amorphous Sn48Si29Ga13Zn10 oxide; ML-r2SCAN+rVV10 (remark: a learned potential made the glass); Young modulus 98 GPa
a-H12N43Si28W17 (density 2.283 g/cm³); ML-r2SCAN+rVV10 (remark: a learned potential made the glass); Young modulus 156 GPa
amorphous B32Ni31Zr37 alloy; ML-r2SCAN (remark: a learned potential made the glass; the modulus is about 15% above a fully relaxed glass's); Young modulus 142 GPa
amorphous Si23In5Se72; ML-r2SCAN+rVV10 (remark: a learned potential made the glass); Young modulus 13.2 GPa
a-Si0.92Al0.08OxNy (N/(N+O) = 0.2); ML-r2SCAN+rVV10 (remark: a learned potential made the glass); Young modulus 102 GPa
a-As39Ge21Sb9Se31; ML-r2SCAN+rVV10 (remark: a learned potential made the glass); Young modulus 26.5 GPa
a-H0.53C0.47 (density 1.779 g/cm³); ML-r2SCAN+rVV10 (remark: a learned potential made the glass); Young modulus 104 GPa
amorphous Si82Te18 oxide; ML-r2SCAN+rVV10 (remark: a learned potential made the glass); Young modulus 59 GPa
amorphous Ga2O3/HfO2-doped SnO2 (11.7 mol% Ga2O3 and 5.6 mol% HfO2); ML-r2SCAN+rVV10 (remark: a learned potential made the glass); Young modulus 132 GPa
amorphous SiO2/Y2O3/Ta2O5-doped TiO2 (14.3 mol% SiO2, 6 mol% Y2O3 and 3.8 mol% Ta2O5); ML-r2SCAN+rVV10 (remark: a learned potential made the glass); Young modulus 111 GPa
a-Hf0.77Ta0.23O2.115; ML-r2SCAN+rVV10 (remark: a learned potential made the glass); Young modulus 139 GPa
amorphous Sr41Al31Si28 oxide; ML-r2SCAN+rVV10 (remark: a learned potential made the glass); Young modulus 70 GPa
a-Si0.52Ti0.48O2; ML-r2SCAN+rVV10 (remark: a learned potential made the glass); Young modulus 71 GPa
a-Ge16In14Sb58Te12; ML-r2SCAN+rVV10 (remark: a learned potential made the glass); Young modulus 36.5 GPa
amorphous Si65Mg35 oxynitride with 42% N; ML-r2SCAN+rVV10 (remark: a learned potential made the glass); Young modulus 145 GPa
a-Ag6Ge55Te39; ML-r2SCAN+rVV10 (remark: a learned potential made the glass); Young modulus 39.3 GPa
a-Ge27Hf25Se48; ML-r2SCAN+rVV10 (remark: a learned potential made the glass); Young modulus 46.7 GPa
amorphous Si64Ca36 oxide; ML-r2SCAN+rVV10 (remark: a learned potential made the glass); Young modulus 68 GPa
amorphous Al63C37 alloy (density 2.352 g/cm³); ML-r2SCAN+rVV10 (remark: a learned potential made the glass); Young modulus 170 GPa
a-Zn0.89In0.08Si0.03O1.07; ML-r2SCAN+rVV10 (remark: a learned potential made the glass); Young modulus 90 GPa
a-Ga15S85; ML-r2SCAN+rVV10 (remark: a learned potential made the glass); Young modulus 15.0 GPa
amorphous Co35Si36Nb29; ML-r2SCAN (remark: a learned potential made the glass; the modulus is about 15% above a fully relaxed glass's); Young modulus 194 GPa
a-Al2O3-In2O3-SnO2-Ga2O3 (27.6 mol% Al2O3, 20.3 mol% In2O3 and 14.6 mol% Ga2O3, balance SnO2); ML-r2SCAN+rVV10 (remark: a learned potential made the glass); Young modulus 127 GPa
a-Nb2O5-TeO2-Ta2O5-TiO2 (37.2 mol% Nb2O5, 13.1 mol% TiO2 and 8.8 mol% Ta2O5, balance TeO2); ML-r2SCAN+rVV10 (remark: a learned potential made the glass); Young modulus 68 GPa
amorphous Ni67Ta25Si8; ML-r2SCAN (remark: a learned potential made the glass; the modulus is about 15% above a fully relaxed glass's); Young modulus 151 GPa
amorphous Co23Cu8Zr69 alloy; ML-r2SCAN (remark: a learned potential made the glass; the modulus is about 15% above a fully relaxed glass's); Young modulus 72 GPa
amorphous Fe70Bi16Ti9Hf5 oxide; ML-r2SCAN+rVV10 (remark: a learned potential made the glass); Young modulus 89 GPa
amorphous In57B43 oxynitride with 39% N; ML-r2SCAN+rVV10 (remark: a learned potential made the glass); Young modulus 97 GPa
a-B19Co14Fe57N10; ML-r2SCAN (remark: a learned potential made the glass; the modulus is about 15% above a fully relaxed glass's); Young modulus 178 GPa
amorphous Ta62Ge16Ti15Hf7 oxide; ML-r2SCAN+rVV10 (remark: a learned potential made the glass); Young modulus 91 GPa
a-Zn0.86Sn0.14O1.14; ML-r2SCAN+rVV10 (remark: a learned potential made the glass); Young modulus 99 GPa
a-Al2O3-La2O3-HfO2 (34.7 mol% HfO2 and 27.3 mol% La2O3, balance Al2O3); ML-r2SCAN+rVV10 (remark: a learned potential made the glass); Young modulus 109 GPa